A fitted model's guesses for possibly hypothetical materials

Q: What does ML-DFT (r2SCAN) give for ScNiPt6 (I41/amd)?
A: The ΔE_f with SOC is -0.6 eV/atom.

Task: estimate the ML-DFT (r2SCAN) result for Mg2In7Al (P-4m2).
Answer: volume-normalised absorption cross-section of a small spherical particle in water over 400–700 nm 4.8 μm²/μm³

Task: estimate the ML-r2SCAN+rVV10 result for FrNbS4 (C2/c).
Answer: volume 30 Å^3/atom

Q: What does ML-DFT (r2SCAN) give for Mn5Al2B2 (Cmce)?
A: The ratio of bulk modulus to shear modulus is 1.3.

Task: estimate the ML-DFT (r2SCAN) result for Sr2Mg (P4/mmm) (remark: probably metallic, and in good metals electrons carry most of the heat).
Answer: amorphous limit of the lattice thermal conductivity 0.33 W/m-K

Q: What does ML-DFT (r2SCAN) give for Ag2Au2Zn (I-4)?
A: The volume-normalised absorption cross-section of a small spherical particle in water over 700–1350 nm is 1.3 μm²/μm³.

Task: estimate the ML-DFT (r2SCAN) result for Cd2GeS4 (I-42m).
Answer: vibrational contribution to the free energy at 200 K 12 meV/atom

Q: What does ML-DFT (r2SCAN) give for FeAuGa2 (P4/mmm)?
A: The saturation magnetization is 0.00 T.

Q: What does ML-DFT (r2SCAN) give for Tl5Cu14Se10 (C2/m)?
A: The Fermi-surface rms average of v_F is 2.7 ×10⁵ m/s.

Q: What does ML-DFT (r2SCAN) give for Ti2Pt2Pd (P4/mbm)?
A: The ε_2^inter(5 eV) is 11.

Q: What does ML-r2SCAN+rVV10 give for Eu5Cd2Y5F (Cmcm)?
A: The spin polarization P at the Fermi energy is 25 %.

Task: estimate the ML-r2SCAN+rVV10 result for Sc6Se3S2 (R-3m).
Answer: plasmonic quality factor −ε_1/ε_2 at 633 nm 0.8